Estimates, from a fitted model

Columns: ML-estimated dielectric constant; ML-estimated indentation hardness [HV]; ML-estimated Young's modulus [GPa]; ML-estimated band gap E_g [eV]; ML-estimated polycrystalline bulk modulus [gigapascals]
Ag₃As₆In₈Rb₆Sb₅, 15, 239, 41.4, 0.67, 27.7
BCaLaO₄, 15, 662, 116, 6.2, 109
Pd₀.₂V₀.₈O₂, 14, 789, 111, 1.2, 89
Ti0.01Ge0.99O2, 10, 1204, 167, 4.7, 111
Sr2MgC2O7, 8, 391, 93, 6.6, 77
CoNb₂O₉Sr₃, 32, 878, 182, 2.4, 151
Ba2Sb2O7, 15, 856, 182, 3.8, 131
Ba₂CaN₂O₂, 16, 406, 75, 1.2, 60
AlBa₃F₁₂Na₃, 9, 172, 61, 9.7, 51
NaSrC3Cl3O3, 5.7, 151, 24.7, 4.4, 22.3
PrNbO4, 19, 559, 131, 4.5, 132
Be₂EuP₂, 14, 745, 137, 1.0, 71
S₃SnSr, 17, 235, 70, 1.7, 59
Li₀.₀₅Ti₀.₀₂Fe₀.₀₃₇₂Ni₀.₈₉₂₈O, 12, 722, 212, 3.5, 186
Ag₆CaO₈Si₂, 10, 367, 57, 2.4, 90
Ca2Sn2B3As5O22, 8, 603, 102, 4.2, 70
In₃Li₃P₂Se₉, 12, 206, 37.5, 2.2, 30.1
Co₀.₆Cu₀.₄F₂, 5.7, 336, 88, 4.3, 91
Rb0.75K0.25Sn2P3O12, 7.5, 670, 106, 4.8, 65
GdTiSbO6, 20, 724, 180, 3.5, 146
GaN₀.₉₄O₀.₀₆, 10, 1667, 272, 3.2, 199
MgTa2Y2Te9, 23, 201, 50, 0.36, 34.9
La₁.₉₆Eu₀.₀₄MgSnO₆, 21, 839, 192, 4.6, 148
As₄K₂O₇, 7.3, 140, 28.1, 3.9, 20.2
K3CuF5, 5.7, 157, 43.8, 3.7, 35.5
LuFe3B4O12, 14, 1016, 176, 2.5, 177
TbNdO3, 23, 750, 176, 5.0, 150
BaIr₃O₉Sn, 15, 1020, 156, 0.45, 158